Estimated by a model fitted to DFT

| Crystal | Theory | Remark | Result |
|---|---|---|---|
| tetragonal Ta2B (211)/cubic YZn (100) | ML-predicted r²SCAN+rVV10 | - | interface separation energy 3.37 J/m^2 |
| hexagonal perovskite Ba5Nb4O15 (0001)/rhombohedral InF3 (01-12) | ML-predicted r²SCAN+rVV10 | - | interface separation energy 0.5 J/m^2 |
| P63/mmc NiSb(10-10) on P4/mbm Ta3B2(100) | ML-predicted r²SCAN+rVV10 | - | interface separation energy 2.72 J/m^2 |
| hexagonal TaS2 (0001)/kesterite Cu2ZnGeTe4 (100) | ML-predicted r²SCAN+rVV10 | this method failed a lab check: work of separation | interface separation energy 0.2 J/m^2 |
| Hf (0001) coating on Bi2O3 (010) | ML-predicted r²SCAN+rVV10 | this method failed a lab check: a work of adhesion's change between two substrates | work of interfacial separation per unit area 2.77 J/m^2 |
| Hf (0001) coating on YVO4 (100) | ML-predicted r²SCAN+rVV10 | this method failed a lab check: a work of adhesion's change between two substrates | work of interfacial separation per unit area 2.37 J/m^2 |
| fcc Al (100)/tetragonal CdZnTe2 (001) [zincblende (100)] | ML-predicted r²SCAN+rVV10 | this method failed a lab check: work of separation | interface separation energy 0.63 J/m^2 |
| P63/mmc Tm(10-11) on Pbcn Mo2C(101) | ML-predicted r²SCAN+rVV10 | - | interface separation energy 4 J/m^2 |
| Pb (111) coating on TiSi (001) | ML-predicted r²SCAN+rVV10 | this method has passed no lab check, and failed one on pairs that react | work of interfacial separation per unit area 1.41 J/m^2 |
| P63/mmc Zn(0001) on P42/mnm CoF2(100) | ML-predicted r²SCAN+rVV10 | this method failed a lab check: work of separation | interface separation energy 0.46 J/m^2 |
| hexagonal ZrNi3 (10-10)/tetragonal Ga2Te5 (100) | ML-predicted r²SCAN+rVV10 | this method failed a lab check: work of separation | interface separation energy 2.27 J/m^2 |
| Pm-3m NdZn(100) on Pm-3m FeNi3(100) | ML-predicted r²SCAN+rVV10 | - | interface separation energy 4.18 J/m^2 |
| Y (0001) coating on VB (111) | ML-predicted r²SCAN+rVV10 | this method has passed no lab check, and failed one on pairs that react | work of interfacial separation per unit area 3.52 J/m^2 |
| cubic TaN (100)/rock-salt LaBi (100) | ML-predicted r²SCAN+rVV10 | - | interface separation energy 1.22 J/m^2 |
| cubic YPt3 (100)/cubic MgSe2 (100) | ML-predicted r²SCAN+rVV10 | this method failed a lab check: work of separation | interface separation energy 1.83 J/m^2 |
| CsCl-type ThTe (100)/orthorhombic ScGe2 (010) | ML-predicted r²SCAN+rVV10 | - | interface separation energy 4.04 J/m^2 |
| cubic SrHg (100)/pyrite-type PdAs2 (110) | ML-predicted r²SCAN+rVV10 | - | interface separation energy 2.07 J/m^2 |
| AgMg(110) on B-ended MoB2(0001) (rhombohedral MoB2 structure) | ML-predicted r²SCAN+rVV10 | this method has passed no lab check, and failed one on pairs that react | work of interfacial separation per unit area 2.53 J/m^2 |
| Zn (0001) coating on B-terminated ZrB2 (0001) | ML-predicted r²SCAN+rVV10 | this method has passed no lab check, and failed one on pairs that react | work of interfacial separation per unit area 2.57 J/m^2 |
| trigonal Ta2C (10-10)/rock-salt MgO (100) | ML-predicted r²SCAN+rVV10 | this method failed a lab check: work of separation | interface separation energy 1.7 J/m^2 |
| fcc Cu (110)/NiAs-type RhTe (10-10) | ML-predicted r²SCAN+rVV10 | - | interface separation energy 1.62 J/m^2 |
| perovskite Ti3AlC (100)/rock-salt PaAs (100) | ML-predicted r²SCAN+rVV10 | - | interface separation energy 3.72 J/m^2 |
| cubic YB6 (110)/orthorhombic BiInO3 (100) | ML-predicted r²SCAN+rVV10 | this method failed a lab check: work of separation | interface separation energy 2.41 J/m^2 |
| CsCl-type YbIn (111)/fcc Ni (111) | ML-predicted r²SCAN+rVV10 | - | interface separation energy 2.8 J/m^2 |
| tetragonal BiOF (001)/tetragonal ZnP2 (001) | ML-predicted r²SCAN+rVV10 | - | interface separation energy 0.43 J/m^2 |
| Ti(0001) on LaInO3(001) (orthorhombic perovskite structure) | ML-predicted r²SCAN+rVV10 | this method failed a lab check: a work of adhesion's change between two substrates | work of interfacial separation per unit area 4.17 J/m^2 |
| fcc Pd (110)/tetragonal AgAlSe2 (103) | ML-predicted r²SCAN+rVV10 | this method failed a lab check: work of separation | interface separation energy 2.49 J/m^2 |
| tetragonal Nb3B2 (100)/tetragonal K2MgH4 (001) | ML-predicted r²SCAN+rVV10 | this method failed a lab check: work of separation | interface separation energy 0.78 J/m^2 |
| P63/mmc TaS2(0001) on Pnma Nb2C(100) | ML-predicted r²SCAN+rVV10 | - | interface separation energy 2.51 J/m^2 |
| hexagonal Pt2Ge (10-11)/hexagonal V2AlC (0001) | ML-predicted r²SCAN+rVV10 | - | interface separation energy 4.67 J/m^2 |
| fcc Au (111)/orthorhombic BaTiO3 (010) | ML-predicted r²SCAN+rVV10 | this method failed a lab check: work of separation | interface separation energy 0.74 J/m^2 |
| bcc Na (110)/tetragonal Ba2ZrO4 (001) | ML-predicted r²SCAN+rVV10 | this method failed a lab check: work of separation | interface separation energy 0.39 J/m^2 |